Estimated by a model fitted to DFT

estimated r2SCAN+rVV10 gives a film of hexagonal MgB2(10-11) on rutile-type RuO2(101) a work of separation of 3.6 J/m².
estimated r2SCAN+rVV10 gives a film of cubic LuRh2(110) on cubic Ir3Ge7(110) a work of separation of 3.7 J/m².
estimated r2SCAN+rVV10 gives Cmcm NiB(110) on Pa-3 PdAs2(110) a work of separation of 2.2 J/m².
estimated r2SCAN+rVV10 gives a film of tetragonal InBi(102) on tetragonal CuBSe2(110) (remark: this method failed a lab check: work of separation) a work of separation of 0.4 J/m².
estimated r2SCAN+rVV10 predicts that a film of orthorhombic MoP2(010) on cubic TmAu(100) has a work of separation of 3 J/m².
estimated r2SCAN+rVV10 gives a film of hexagonal ZrB2(0001) on tetragonal CoSn2(100) a work of separation of 2.9 J/m².
estimated r2SCAN+rVV10 gives a film of cubic SrHg(100) on orthorhombic SiS2(100) (remark: this method failed a lab check: work of separation) a work of separation of 0.4 J/m².
estimated r2SCAN+rVV10 predicts that a film of hexagonal TiB2(10-12) on cubic CoSi(100) has a work of separation of 3.9 J/m².
estimated r2SCAN+rVV10 gives a film of α-Tl(0001) on orthorhombic Pd3S(001) a work of separation of 2.1 J/m².
estimated r2SCAN+rVV10 predicts that a film of NaCl-type ErAs(100) on hexagonal KSnAs(10-10) (remark: this method failed a lab check: work of separation) has a work of separation of 0.7 J/m².
estimated r2SCAN+rVV10 gives a film of bct In(110) on P-AuBr(001) (remark: this method failed a lab check: work of separation) a work of separation of 0.3 J/m².
estimated r2SCAN+rVV10 gives the CaO(110)/Co(0001) interface (remark: this method failed a lab check: a work of adhesion's change between two substrates) a work of separation of 1.6 J/m².